Machine-learning estimates, not calculations

GaAs, Y–C complex (Y_Ga–C_i)
functional: surrogate HSE06
binding energy of the complex for (Y_Ga-C_i)^{2+} formed from Y_Ga^{0} + C_i^{2+} (positive means attraction): 0.4 eV

C (Fd-3m), S–O complex (S_C–O_i)
functional: ML-HSE06
binding energy of the complex for (S_C-O_i)^{2+} formed from S_C^{2+} + O_i^{0} (positive means attraction): 0.27 eV

sinoite (Si2N2O), N–Co complex (N_O–Co_i)
functional: ML-predicted HSE06
binding energy of the complex for (N_O-Co_i)^{0} formed from N_O^{-} + Co_i^{+} (positive means attraction): 1.5 eV

monoclinic HfO2, Sn–K complex (Sn_Hf–K_i)
functional: surrogate HSE06
binding energy of the complex for (Sn_Hf-K_i)^{+} formed from Sn_Hf^{0} + K_i^{+} (positive means attraction): 0.22 eV

GaSb, Fe–Fe complex (Fe_Ga–Fe_Ga)
functional: ML-predicted HSE06
binding energy of the complex for (Fe_Ga-Fe_Ga)^{-} formed from Fe_Ga^{-} + Fe_Ga^{-} + h⁺ (positive means attraction): -0.05 eV

anatase TiO2 (I41/amd), Re–vacancy complex (Re_Ti–V_O)
functional: ML-predicted HSE06
binding energy of the complex for (Re_Ti-V_O)^{4+} formed from Re_Ti^{2+} + V_O^{2+} (positive means attraction): -0.39 eV

hexagonal La2O3, As–Li complex (As_O–Li_i)
functional: ML-predicted HSE06
binding energy of the complex for neutral pair from neutral constituents (positive means attraction): 2.79 eV

alpha-Al2O3, Cl–C complex (Cl_O–C_i)
functional: ML-predicted HSE06
binding energy of the complex for neutral pair from neutral constituents (positive means attraction): 3.85 eV

diamond cubic Si (Fd-3m), N on Si's site next to interstitial Na
functional: surrogate HSE06
binding energy of the complex for (N_Si-Na_i)^{+} formed from N_Si^{0} + Na_i^{+} (positive means attraction): 0.31 eV

α-CaF2, Al–Al complex (Al_Ca–Al_Ca)
functional: ML-HSE06
binding energy of the complex for neutral pair from neutral constituents (positive means attraction): 1.64 eV

wurtzite AlN (P63mc), Ge on Al's site next to interstitial Co
functional: surrogate HSE06
binding energy of the complex for (Ge_Al-Co_i)^{2+} formed from Ge_Al^{+} + Co_i^{+} (positive means attraction): -0.63 eV

ZnO, complex of a Cu dopant on a Zn site and the vanadium interstitial
functional: estimated HSE06
binding energy of the complex for (Cu_Zn-vanadium_i)^{2+} formed from Cu_Zn^{0} + vanadium_i^{2+} (positive means attraction): 0.88 eV